Surrogate-model predictions

crystal	theory	remark	result
niobium(110)/Ca4P2O(001) junction	ML-r2SCAN+rVV10	this method failed a lab check: work of separation	interface separation energy 1.36 J m⁻²
nickel diantimonide (010)/potassium zinc fluoride (100) junction	ML-r2SCAN+rVV10	this method failed a lab check: work of separation	interface separation energy 0.43 J m⁻²
ruthenium(0001)/rubidium iodide (100) junction	ML-r2SCAN+rVV10	this method failed a lab check: work of separation	interface separation energy 0.6 J m⁻²
molybdenum(110) bonded to C40-type tantalum disilicide (0001)	ML-r2SCAN+rVV10	this method has passed no lab check, and failed one on pairs that react	work of interfacial separation per unit area 4.88 J m⁻²
CoPt(001)/LuIr2(111) junction	ML-r2SCAN+rVV10	-	interface separation energy 4.45 J m⁻²
hexagonal carbon(0001)/scandium(III) sulfide (001) junction	ML-r2SCAN+rVV10	this method failed a lab check: work of separation	interface separation energy 0.28 J m⁻²
triiron silicide (100)/boron suboxide (0001) junction	ML-r2SCAN+rVV10	this method failed a lab check: work of separation	interface separation energy 3.92 J m⁻²
CoPt(100)/Zr5Al3C(0001) junction	ML-r2SCAN+rVV10	-	interface separation energy 4.44 J m⁻²
Pt3Sn(111) bonded to Si-ended 312 MAX-type titanium silicon carbide (0001)	ML-r2SCAN+rVV10	this method has passed no lab check, and failed one on pairs that react	work of interfacial separation per unit area 3.66 J m⁻²
Fd-3m MgAl2O4(100) on P-4m2 AlInAs2(001) [zincblende (100)]	ML-r2SCAN+rVV10	-	interface separation energy 1.26 J m⁻²
zirconium monosilicide (010)/ferroelectric orthorhombic hafnium oxide (110) junction	ML-r2SCAN+rVV10	this method failed a lab check: work of separation	interface separation energy 1.52 J m⁻²
Ti2AlC(0001)/Pd3S(111) junction	ML-r2SCAN+rVV10	-	interface separation energy 4.56 J m⁻²